# Approximate values from a learned model (not first-principles results)

NGa₁₂Al₆ (space group R3̄, No. 148); ML-DFT-r2SCAN; interband ε2 (0.75 eV) 130
Sn₂Sb₉ (space group Pc, No. 7); ML-DFT-r2SCAN; interband ε2 (0.75 eV) 64
TaW4 (space group R-3m); ML-DFT-r2SCAN; interband ε2 (0.75 eV) 30.5
Ru₃Pt (space group P6₃/mmc, No. 194); ML-DFT-r2SCAN; interband ε2 (0.75 eV) 89
Zr₃Ni₂PdPt₆ (space group P4/mmm, No. 123); ML-DFT-r2SCAN; interband ε2 (0.75 eV) 16.0
La₃Zn₄ (space group R3̄, No. 148); ML-DFT-r2SCAN; interband ε2 (0.75 eV) 62
Ba₄Ag₂ZnGa (space group R3̄m, No. 166); ML-DFT-r2SCAN; interband ε2 (0.75 eV) 39.9
NbRhAuZn (space group P4mm, No. 99); ML-DFT-r2SCAN; interband ε2 (0.75 eV) 48.3
Sr₂MgPtO₆ (space group Fm3̄m, No. 225); ML-DFT-r2SCAN; interband ε2 (0.75 eV) 6.2
CaAu₂Zn (space group R3̄m, No. 166); ML-DFT-r2SCAN; interband ε2 (0.75 eV) 30.3
CaIrGa₅ (space group P4/mmm, No. 123); ML-DFT-r2SCAN; interband ε2 (0.75 eV) 34.9
Ga₈GeB₇Os₃W₂₁ (space group F4̄3m, No. 216); ML-DFT-r2SCAN; interband ε2 (0.75 eV) 50.7
Ir₂Te (space group I4/mmm, No. 139); ML-DFT-r2SCAN; interband ε2 (0.75 eV) 19.7
ScSnZn₃ (space group Pmm2, No. 25); ML-DFT-r2SCAN; interband ε2 (0.75 eV) 41.9
PtGa₃S₄ (space group Imm2, No. 44); ML-r2SCAN+rVV10; interband ε2 (0.75 eV) 5.4
ScYSn10 (space group Pmmm); ML-DFT-r2SCAN; interband ε2 (0.75 eV) 96
La₆Mn₂₄Al₃Sn₆Ge₁₀ (space group R3̄m, No. 166); ML-DFT-r2SCAN; interband ε2 (0.75 eV) 40.7
Sr₃Cu₄Si₂ (space group R3̄c, No. 167); ML-DFT-r2SCAN; interband ε2 (0.75 eV) 24.7
Ni₄Pt₅Cu (space group P4/mmm, No. 123); ML-DFT-r2SCAN; interband ε2 (0.75 eV) 53
Ta₆NbRu₂ (space group C2/m, No. 12); ML-DFT-r2SCAN; interband ε2 (0.75 eV) 61
La₃Pd₂Ge₄ (space group C2/m, No. 12); ML-DFT-r2SCAN; interband ε2 (0.75 eV) 34.7
RuZn₅Al₆ (space group Immm, No. 71); ML-DFT-r2SCAN; interband ε2 (0.75 eV) 61
LaPt₄In (space group F4̄3m, No. 216); ML-DFT-r2SCAN; interband ε2 (0.75 eV) 45.4
TaAl4Pd3 (space group Pmmm); ML-DFT-r2SCAN; interband ε2 (0.75 eV) 39.2